Within ML-r2SCAN+rVV10 with HSE06 band edges, In(101) on top of InTaO₄(010) is found to have a Schottky barrier to the conduction band of 1.73 eV.
Within ML-r2SCAN+rVV10 with HSE06 band edges, In(101) on top of Y₂O₃(110) is found to have a Schottky barrier to the conduction band of 1.92 eV.
Ni(001) on top of LiYF₄(101) was studied in ML-r2SCAN+rVV10 with HSE06 band edges, where its Schottky barrier to the conduction band equals 4.10 eV.
Pb(001) on top of SrSnO₃(001) was studied in ML-r2SCAN+rVV10 with HSE06 band edges, where its Schottky barrier to the conduction band equals 0.22 eV.
Within ML-r2SCAN+rVV10 with HSE06 band edges, Os(0001) on Hf-ended SrHfO3(101) (orthorhombic perovskite structure) is found to have a Schottky barrier to the conduction band of 2.89 eV.
Within ML-r2SCAN+rVV10 with HSE06 band edges, Re(0001) on top of Ti-terminated PbTiO₃(100) is found to have a Schottky barrier to the conduction band of 0.62 eV.
Re(0001) on LaAlO3(11−20) (rhombohedral perovskite structure) was studied in ML-r2SCAN+rVV10 with HSE06 band edges, where its Schottky barrier to the conduction band equals 1.56 eV.
Within ML-r2SCAN+rVV10 with HSE06 band edges, Fe(110) on top of Li₂O(111) is found to have a Schottky barrier to the conduction band of 4.55 eV.
Pt(111) on top of LaAlO₃(101̄0) was studied in ML-r2SCAN+rVV10 with HSE06 band edges, where its Schottky barrier to the conduction band equals 2.81 eV.
Within ML-r2SCAN+rVV10 with HSE06 band edges, Rh(001) on top of CaMoO₄(112) is found to have a Schottky barrier to the conduction band of 1.05 eV.
Ir(001) on B2O3(01−11) (trigonal boria structure) was studied in ML-r2SCAN+rVV10 with HSE06 band edges, where its Schottky barrier to the conduction band equals 4.08 eV.
W(110) on top of LiYF₄(112) was studied in ML-r2SCAN+rVV10 with HSE06 band edges, where its Schottky barrier to the conduction band equals 3.92 eV.
Within ML-r2SCAN+rVV10 with HSE06 band edges, Pt₃Sn(111) on top of CaF₂(110) is found to have a Schottky barrier to the conduction band of 4.92 eV.
Pd(001) on BaO-ended BaTiO3(001) (cubic perovskite structure) was studied in ML-r2SCAN+rVV10 with HSE06 band edges, where its Schottky barrier to the conduction band equals 1.83 eV.
Pt(111) on top of Ca-terminated CaTiO₃(010) was studied in ML-r2SCAN+rVV10 with HSE06 band edges, where its Schottky barrier to the conduction band equals 1.74 eV.
Within ML-r2SCAN+rVV10 with HSE06 band edges, Rh(001) on Y2SiO5(−111) (X2 oxyorthosilicate structure) is found to have a Schottky barrier to the conduction band of 3.35 eV.
Within ML-r2SCAN+rVV10 with HSE06 band edges, Rh(001) on top of MgSiN₂(100) is found to have a Schottky barrier to the conduction band of 3.45 eV.
Within ML-r2SCAN+rVV10 with HSE06 band edges, Ir(001) on top of YAlO₃(010) is found to have a Schottky barrier to the conduction band of 4.30 eV.
Cu(111) on top of Si₂N₂O(110) was studied in ML-r2SCAN+rVV10 with HSE06 band edges, where its Schottky barrier to the conduction band equals 4.25 eV.
Zn(0001) on Ta3N5(011) (pseudobrookite structure) was studied in ML-r2SCAN+rVV10 with HSE06 band edges, where its Schottky barrier to the conduction band equals 0.00 eV.
Bi(0001) on top of HfGeO₄(112) was studied in ML-r2SCAN+rVV10 with HSE06 band edges, where its Schottky barrier to the conduction band equals 2.87 eV.
Nb(110) on top of YOF(0001) was studied in ML-r2SCAN+rVV10 with HSE06 band edges, where its Schottky barrier to the conduction band equals 2.28 eV.
Within ML-r2SCAN+rVV10 with HSE06 band edges, Au(001) on top of LaAlO₃(101̄4) is found to have a Schottky barrier to the conduction band of 2.06 eV.